VSn2 deposited on Ga2AsSb(110); ML-r2SCAN with HSE06 band edges (remark: this method failed a lab check); Schottky barrier height for electrons: 0.3 eV
PtZn on Si(001); ML-r2SCAN with HSE06 band edges (remark: this method failed a lab check); Schottky barrier height for electrons: 0.6 eV
TiFe2Ga deposited on Si(111), with Hf segregation; ML-r2SCAN with HSE06 band edges (remark: this method failed a lab check); Schottky barrier height for electrons: 0.2 eV
Ti3Ir deposited on Si(111); ML-r2SCAN with HSE06 band edges (remark: this method failed a lab check); Schottky barrier height for electrons: 0.3 eV
TaB2 on 6H-SiC(000-1); ML-r2SCAN with HSE06 band edges (remark: this method failed a lab check); Schottky barrier height for electrons: 0.2 eV
Ni4B3 deposited on F-terminated diamond(111); ML-r2SCAN with HSE06 band edges (remark: this method failed a lab check); Schottky barrier height for electrons: 0.9 eV
ScSe deposited on InGaP2(110); ML-r2SCAN with HSE06 band edges (remark: this method failed a lab check); Schottky barrier height for electrons: 0.8 eV
W2B deposited on CdTe(001); ML-r2SCAN with HSE06 band edges (remark: this method failed a lab check); Schottky barrier height for electrons: 0.4 eV